Surrogate-model predictions

{"compound": "BN", "system": "Ge on B moving with a neighbouring V_B with charge -2, zinc-blende", "method": "ML-predicted HSE06", "migration energy [eV]": 3.7}
{"compound": "SiC", "system": "diffusing Mg interstitials, q = 0, 4H", "method": "surrogate r2SCAN", "migration barrier [eV]": 2.16}
{"compound": "LaAlO3", "space_group": "R-3c", "system": "interstitial N diffusion, rhombohedral, charge +1", "method": "ML-r2SCAN", "rate-limiting migration barrier [eV]": 1.84}
{"compound": "hafnon, HfSiO4", "system": "N_O with a neighbouring V_O carrying total charge 0", "method": "ML-HSE06", "hopping barrier for long-range diffusion [eV]": 3.35}
{"compound": "SnO2", "space_group": "P42/mnm", "system": "S migration by the interstitial mechanism, rutile, charge 0", "method": "estimated r2SCAN", "rate-limiting migration barrier [eV]": 0.83}
{"compound": "NiSi", "space_group": "Pnma", "system": "vacancy-mediated fluorine diffusion, orthorhombic, on Si's site, paired with a vacancy of Si", "method": "surrogate r2SCAN", "rate-limiting migration barrier [eV]": 1.48}
{"compound": "ZrN", "system": "Cr_Zr + V_Zr complex, rock-salt", "method": "surrogate r2SCAN", "hopping barrier for long-range diffusion [eV]": 3.82}
{"compound": "TiO2", "system": "interstitial Ta with charge +2, rutile", "method": "surrogate r2SCAN", "migration enthalpy [eV]": 1.89}